Learned estimates of DFT results for possibly hypothetical materials:

We ran ML-r2SCAN on Mo₃Ni(100) surface (space group P4/mmm) and found that its work function φ is 4.1 eV. We ran ML-r2SCAN on MoAl₂(21-31) surface (space group P6₂22) and found that its surface energy per unit area is 2.0 J/m^2. We ran an ML model of a learned potential on amorphous magnesium lanthanum scandium oxide (Mg₀.₄₂La₀.₃Sc₀.₂₈O₁.₂₉) and found that its ρ_mass is 4.5 g cm⁻³. We ran ML-r²SCAN with hybrid band edges on amorphous Si0.8Zr0.2O2 on 4H-SiC (remark: a learned potential made the glass; this method failed a lab check) and found that its CBO (barrier for electrons) is 2.4 eV. We ran ML-r²SCAN+rVV10 on the RuO₂(110)/single-layer GaTe junction and found that its unrelaxed separation energy per unit area is 0.4 J/m^2. When the interface between a-Hf₀.₈Si₀.₂O₂ and Ge₇Sn is calculated with ML-r²SCAN with hybrid band edges (remark: a learned potential made the glass; this method failed a lab check), the CBO (barrier for electrons) is 3.3 eV. When V₂Rh₂O₅F₆ (space group P-3) is calculated with ML-r²SCAN+U, the hole effective mass m_h* is 5 mₑ. We ran ML-r2SCAN on CaHg₈Zn₇O₁₆ (space group C2/m) and found that its rigidity modulus is 21 GPa.